All results below come from a machine-learned surrogate that estimates what the named method would give; none is a calculation or measurement. Some random noise has been added.

This section concerns a layer of gallium(010) on a substrate of rutile-type titanium dioxide (110) with Si impurities at 3.5e14 cm⁻² sandwiched between them (remark: this method failed a lab check: a work of adhesion's change between two substrates), whose relaxed separation energy per unit area in surrogate r²SCAN+rVV10 is about 1.19 J m-2.
Within surrogate HSE06, the association energy (energy cost of separating the pair) for neutral defects for a defect pair of the Au interstitial and O-site Te in C-type yttrium(III) oxide comes to about 0.8 eV.
For Sc at an interstitial site at the amorphous La0.9Ga0.1O1.5/SiGe(100) interface (remark: an idealized interface; a learned potential made the glass), we find the surrogate r2SCAN segregation energy (minimum dopant energy over interface sites minus its energy within the semiconductor) to be -5.19 eV.
Estimated relaxed interfacial work of separation for a layer of gold(111) on a substrate of TiO2-ended strontium titanate (001) with O at 3.3 atoms per nm² sandwiched between them (remark: this method failed a lab check: a work of adhesion's change between two substrates) (surrogate r²SCAN+rVV10): 1.32 J m-2.
As for a vacancy whose nearest neighbours include three Zn in diamond-cubic Ge (Fd-3m) after capturing interstitial B (remark: all defects neutral), the incremental interstitial binding energy with surrogate HSE06 comes out at 2.95 eV.
The surrogate HSE06 binding energy (positive if they attract) (between neutral defects) for a substitutional scandium atom complexed with a substitutional strontium atom (Sc<sub>Si</sub>–Sr<sub>Si</sub>) in elemental silicon-I is 2.7 eV.
In the surrogate r2SCAN description of yttrium(0001) on tetragonal zirconia-type zirconia(001) with Cl impurities at 1.2e15 cm⁻² trapped beneath the film (remark: not checked against measurements), the impurity-modified work of separation is 1.0 J m-2.
Turning to an interstitial Hf atom at the interface of lanthanum monogermanide on silicon(111) (remark: an idealized interface), the surrogate r2SCAN dopant segregation energy (positive if the dopant prefers the semiconductor interior to every interface site) amounts to -1.6 eV.
